Estimates, from a fitted model

For each compound: ML-estimated dielectric constant; ML-estimated Debye characteristic temperature [K]
FeV2O6 [C2/m], 18.2 428
Ca<sub>4</sub>TbP<sub>3</sub>O<sub>10</sub>, 10.7 465
Gd<sub>3.75</sub>In<sub>1.25</sub>NO<sub>10</sub>, 17.0 361
Ba<sub>2</sub>HoTa<sub>0.15</sub>Nb<sub>0.85</sub>Bi<sub>0.018</sub>O<sub>6.036</sub>, 40.8 425
Sr<sub>2</sub>MgGe<sub>2</sub>S<sub>7</sub> [P-42<sub>1</sub>m, No. 113], 9.1 288
double perovskite Dy<sub>2</sub>MnNiO<sub>6</sub>, 16.8 441
SnGeO<sub>4</sub>, 13.6 614
Sr2Al2C2Co2O11, 9.3 496
barium lanthanum tin oxide BaLa<sub>2</sub>SnO<sub>6</sub>, 21.3 377
KLi<sub>2</sub>(CH)<sub>3</sub>, 6.4 407
AgBiMoTeO<sub>8</sub>, 25.6 291
Sr<sub>5</sub>Ta<sub>2</sub>Sb<sub>2</sub>O<sub>15</sub>, 21.9 440
NaGe<sub>2</sub>As<sub>3</sub>O<sub>12</sub>, 7.9 455
CoRuO3, 15.9 471
Ca<sub>4</sub>Gd<sub>0.6</sub>Nd<sub>0.4</sub>B<sub>3</sub>O<sub>10</sub>, 10.7 497
Ga4TiO8, 31.7 570
Ca<sub>3</sub>Co<sub>2</sub>Cl<sub>2</sub>O<sub>5</sub>, 10.9 359
Ca<sub>2</sub>MgSi<sub>2</sub>S<sub>7</sub>, 10.3 351
CsNd<sub>0.7</sub>Nb<sub>2</sub>In<sub>0.3</sub>O<sub>7</sub> [Pmc2<sub>1</sub>, No. 26], 46.3 358
Na2ErPWO8, 10.5 367
BeGaSiO<sub>4</sub>(OH), 7.0 685
ZnSb<sub>2</sub>H<sub>4</sub>O<sub>4</sub>, 8.8 248
Na<sub>9</sub>V<sub>3</sub>Si<sub>2</sub>O<sub>16</sub>, 7.3 468
gadolinium rhodium oxide GdRhO<sub>3</sub>, 16.0 414
Na<sub>9</sub>Ir<sub>2</sub>ClO<sub>11</sub>, 9.4 348
KBeBO<sub>3</sub>, 5.7 527
Li4Ag6Mo3S14, 6.9 190
Ge<sub>2</sub>N<sub>2</sub>S, 8.6 442
BaSc2MgS6Mn, 18.3 325
manganese nickel oxide MnNiO<sub>2</sub>, 15.2 529
europium tantalum titanium sulfide EuTaTiS<sub>6</sub>, 36.0 254
CoAs<sub>2</sub>F<sub>12</sub>, 4.33 235